Estimated by a model fitted to DFT

Crystal; Symmetry; System; Theory; Remark; Result
monoclinic HfO2; -; nearest-neighbor pair of a Mn_i interstitial and substitutional Be on the Hf sublattice; ML-HSE06; -; binding energy (positive if they attract) (Be_Hf(-2) + Mn_i(+3) → Be_Hf–Mn_i(+1)) 3.6 eV
4H-SiC; P63mc; extra Cu atom between lattice sites next to N occupying one C site; surrogate HSE06; shallow levels aren't counted; +2/0 level below the conduction band minimum 1.24 eV
silicon; -; Ag_Si-Mn_i pair; surrogate HSE06; -; association energy for Ag_Si(-1) + Mn_i(0) → Ag_Si–Mn_i(-1) 1.85 eV
α-quartz SiO2; -; As substituting for Si directly beside the Na-on-Si substitution; ML-HSE06; shallow levels aren't counted; -1/-2 charge-state transition energy above the VBM 3.15 eV
baddeleyite (ZrO2); -; complex of substitutional Sr on the Zr site and Re at a site normally held by Zr at nearest-neighbour separation; ML-predicted HSE06; -; binding energy (Fermi level at mid-gap) 1.06 eV
C; Fd-3m; Cl on the C sublattice in the first coordination shell of the Be_C substitutional defect; ML-predicted HSE06; -; binding energy at E_F = the valence band's top 3.86 eV
α-Al2O3; -; C_Al substitution next to an I_O substitution; ML-predicted HSE06; -; binding energy evaluated at mid-gap 1.4 eV
Hf0.5Zr0.5O2 in hafnia's polar orthorhombic form, with Hf and Zr in alternate (001) planes; -; complex of one Y atom in place of a host Zr atom and Zr substituting for Hf at nearest-neighbour separation; ML-HSE06; shallow levels aren't counted; transition level above valence band (+1/0) 0.53 eV
β-Ga2O3; C2/m; nearest-neighbor pair of Ta at a Ga site and Br substituting for O; ML-predicted HSE06; -; binding energy of the +2 complex -0.59 eV